Estimates, from a fitted model

Each compound, then its ML-estimated forbidden gap [eV]
ClISr: 5.86
La4In2Pb4S13 (Pbam): 1.51
GeC6.5N0.5: 2.59
cesium holmium vanadium oxide Cs3HoV2O8: 3.61
C1.7Mn0.3S3: 2.95
Ba7.84Sr0.16Al10B12O41: 5.44
Al0.64In0.13Ga0.2162La0.0138N: 4.11
CsGaO2: 4.92
In2B(AsO4)3: 4.25
Co3TcB5O14: 2.58
As0.69P0.31 (Cmce, orthorhombic): 0.13
Hg2O4Si: 3.30
InAs0.33P0.67: 1.06
KInW1.94Mo0.06O6: 1.21
Si0.88N0.12: 0.80
calcium yttrium scandium sulfide CaY1.2Sc0.8S4: 2.60
Ba0.7Mn0.3SiN2: 2.93
Be2Cr3S20Sr3Te3: 1.55
Cd9Ge3Rh4S21: 1.84
Al3Ca5FO9: 6.41
Fe3Te7Cl7: 1.46
thallium samarium gadolinium sulfide TlSm0.2Gd0.8S3: 1.75
cesium rubidium chloride Cs0.9Rb0.1Cl: 7.96
Os0.1Te0.9O5S: 2.40
B5CdHoO10: 5.54
cobalt copper titanium oxide Co0.4Cu0.6TiO3: 2.19
B4Be4Li2O11: 8.02
As8Hg3Sb2Se20Tl4: 1.26
O5Si3Sm: 3.89
Cd4Ge0.94Si0.06S6Co0.005: 2.53
Ba2O18P4Te3: 4.60
nickel hafnium sulfide NiHf2S4: 0.63